Properties predicted by machine learning for possibly hypothetical materials (not calculations)

With ML-r2SCAN+rVV10, we obtain for amorphous Y74Al18Si8 oxide (remark: a learned potential made the glass) a mass per unit volume of 4.68 g/cm³.

With ML-r2SCAN+rVV10, we obtain for a-Ti₀.₈₉Zr₀.₁₁O₂ (remark: a learned potential made the glass) a mass per unit volume of 4.13 g/cm³.